Crystal  Space group  Case  Functional  Remark  Result
Tb2MgSe4  Fd-3m  -  ML-r²SCAN and HSE06  -  εs 12.5
CoAl(110)/SnO2(100) (rutile structure) stack  -  -  ML-r²SCAN+rVV10  this method failed a lab check  separation work 2.48 J/m^2
P63mc AlN(10-10) on Fm-3m La(100)  -  -  ML-r²SCAN+rVV10  this method failed a lab check  ideal work of separation (W_sep) 2.27 J/m^2
β-Al0.5In0.5GaO3/β-(Al0.25Ga0.75)2O3 heterojunction, strained to β-Bi2O3 (−201)  -  -  an ML model of a dielectric-dependent hybrid with spin–orbit coupling  this method failed a lab check  conduction-band offset (β-Al0.5Ga1.5O3 minus β-Al0.5In0.5GaO3) 0.11 eV
orthorhombic FeSe2(010) on a monoclinic HfZrO4(102) [ferroelectric hafnia (210)] substrate  -  -  ML-r²SCAN+rVV10  this method failed a lab check  ideal work of separation (W_sep) 0.86 J/m^2
LaSc3Sb10SeS4  C2/c  -  ML-r²SCAN+rVV10  -  formation energy from the elements -0.96 eV/atom
glassy In4Se73Te23  -  -  ML-r2SCAN  a learned potential made the glass  static dielectric constant ε0 16.6
MgSrFe4O8  P312  -  ML-r²SCAN+U  -  effective mass of electrons 23.5 m_0
CsInB2N2  R-3m  -  ML-PBEsol  -  formation energy from the elements -0.84 eV/atom
Be2Al2O5  Ima2  (100) facet  ML-PBEsol  -  surface energy σ 1.37 J/m^2
glassy As29Sb12Te28S31  -  -  an ML model of a learned potential  -  specific mass 4.51 g cm⁻³
α-In2Se3 monolayer (octahedral In down)/V(110) interface  -  -  ML-r²SCAN+rVV10  -  unrelaxed W_sep 6.05 J/m^2
2L-InCl3  -  -  ML-r²SCAN+rVV10  this method failed a lab check  work of adhesion (Wad) 0.170 J/m^2
amorphous S88W8Ga4 oxide  -  -  ML-r2SCAN  a learned potential made the glass  static dielectric constant ε0 6.69
CaLa5Se8  I-4  neutral selenium vacancy defect, Se-rich  ML-r2SCAN  -  E_f 4.25 eV
amorphous SiO2/HfO2 with an oxide layer of 50% Ti and 50% Zr, at 3.6×10¹⁴ cations/cm²  -  -  ML-r2SCAN  a learned potential made the glass; this method failed a lab check; the HfO2 is largely crystalline  ΔVT -0.059 V
AlAs0.1875Sb0.8125/In0.3125Al0.6875As on GaSb(001)  -  -  ML-HSE06 with spin–orbit coupling  this method failed a lab check  conduction-band offset (In0.3125Al0.6875As minus AlAs0.1875Sb0.8125) -0.46 eV
Rb4CdSiHgPtS8  I-42m  -  ML-r2SCAN  -  shear modulus of elasticity 13.1 GPa
CoMnO2  R-3m  -  ML-r²SCAN+U  -  effective mass of electrons 0.69 m_0
Ir5In  Cmmm  -  ML-r2SCAN  -  estimated electronic band gap 0.00 eV
glassy W48B21Mo13N18  -  -  ML-r2SCAN  a learned potential made the glass  formation energy relative to the pure elements 0.03 eV/atom
BeInAsTe  R3m  -  ML-r²SCAN+rVV10  -  formation energy from the elements -0.37 eV/atom
Ba4ZnHfTa2O12  I4_1/amd  -  ML-r2SCAN  -  hole mass 1.36 m_0
Ti2Ru4Ga3  Pmmm  -  ML-r2SCAN  -  Drude plasma energy ħΩ_p 3.14 eV